README: all listed values are machine-learned estimates of what the stated method would give and should not be cited as calculations or measurements. Some random noise has been added.

With ML-predicted r2SCAN, the relaxed work of separation for the W(110)-on-polar orthorhombic hafnia-structured ZrO2(110) interface carrying 0.91 ML of Cl (remark: not checked against measurements) is 0.68 J m-2.
If you need the relaxed separation energy per unit area for Pd(001) in contact with B-terminated Mo2B(001) across an interface containing 3.3e14 atoms/cm² of F (remark: this method has passed no lab check, and failed one on pairs that react), ML-predicted r2SCAN+rVV10 gives 2.91 J m-2.
Here the relaxed work of separation (impurity left on the energetically preferred surface) for the Sc(0001)/bixbyite-structured In2O3(110) boundary decorated with a sheet density of 9.6e14 S atoms per cm² (remark: this method failed a lab check: a work of adhesion's change between two substrates) is given by ML-predicted r2SCAN+rVV10 as 5.16 J m-2.
For Au(111) deposited over 5.9e14 Cl atoms per square centimetre on TiN(110) (remark: not checked against measurements), the ML-predicted r2SCAN relaxed film-substrate work of separation is 0.0 J m-2.
For the Os(0001)/ε-TaN-structured TaN(10-11) interface after the addition of Cl at a coverage of 1/3 ML (remark: this method has passed no lab check, and failed one on pairs that react), the relaxed work of separation at the ML-predicted r2SCAN+rVV10 level of theory is 0.4 J m-2.
Result for the Ba(110)/TaN-terminated Ta2N(10-11) junction incorporating 6.3e14 F atoms per square centimetre (remark: this method has passed no lab check, and failed one on pairs that react), ML-predicted r2SCAN+rVV10 level, interfacial work of separation: 1.6 J m-2.
With exchange and correlation described by ML-predicted r2SCAN+rVV10, the interfacial work of separation (both surfaces relaxed, impurity retained by the one that binds it more strongly) for the Rh(111)/LiNbO3(11-20) junction incorporating a sheet density of 8.2e14 N atoms per cm² (remark: this method failed a lab check: a work of adhesion's change between two substrates) is about 0.27 J m-2.
